Estimated by a model fitted to DFT

tetragonal BaCu2O2(001) on a tetragonal BaMoO4(001) substrate was studied in ML-predicted r2SCAN+rVV10, where its work of separation equals 0.95 J/m^2.
Within ML-predicted r2SCAN+rVV10, cubic V3Ge(100) on a tetragonal CoPt(100) substrate is found to have a work of separation of 4.41 J/m^2.
aragonite-type LaBO3(101) on a tetragonal CuAlS2(110) substrate was studied in ML-predicted r2SCAN+rVV10, where its work of separation equals 0.86 J/m^2.
trigonal SrMg2Sb2(10-11) on a tetragonal PtS(110) substrate was studied in ML-predicted r2SCAN+rVV10, where its work of separation equals 1.4 J/m^2.
orthorhombic YSi(001) on a tetragonal Sn(100) substrate was studied in ML-predicted r2SCAN+rVV10, where its work of separation equals 1.51 J/m^2.
Pm-3n Cr3Si(100) on P42/mnm RuO2(101) was studied in ML-predicted r2SCAN+rVV10, where its work of separation equals 3.93 J/m^2.
Within ML-predicted r2SCAN+rVV10, fcc Pb(110) on a hexagonal HfB2(10-11) substrate is found to have a work of separation of 1.51 J/m^2.
Within ML-predicted r2SCAN+rVV10, Fd-3m LaMg2(111) on P63/mmc Tl(10-11) is found to have a work of separation of 1.68 J/m^2.
cubic LaB6(111) on a cubic YB6(111) substrate was studied in ML-predicted r2SCAN+rVV10, where its work of separation equals 3.39 J/m^2.
Within ML-predicted r2SCAN+rVV10, orthorhombic SrNbO3(010) on a pyrite-type CuS2(110) substrate is found to have a work of separation of 1.91 J/m^2.
P4/mmm TiAl(110) on F-43m CdS(100) was studied in ML-predicted r2SCAN+rVV10 (remark: this method failed a lab check: work of separation), where its work of separation equals 2.04 J/m^2.
Within ML-predicted r2SCAN+rVV10, cubic PbSe(110) on an orthorhombic Zn2SnO4(101) [spinel (111)] substrate is found to have a work of separation of 1.14 J/m^2.
hexagonal NiAs(10-11) on a tetragonal Y2BiO2(103) substrate was studied in ML-predicted r2SCAN+rVV10, where its work of separation equals 1.39 J/m^2.
hexagonal Ti(0001) on a tetragonal SnO(001) substrate was studied in ML-predicted r2SCAN+rVV10 (remark: this method failed a lab check: work of separation), where its work of separation equals 1.47 J/m^2.
Within ML-predicted r2SCAN+rVV10, Pbca PdSe2(001) on Pna21 CdP2(100) is found to have a work of separation of 0.47 J/m^2.
Within ML-predicted r2SCAN+rVV10, hexagonal MnTe(10-10) on a chalcopyrite AgGaTe2(110) substrate is found to have a work of separation of 0.36 J/m^2.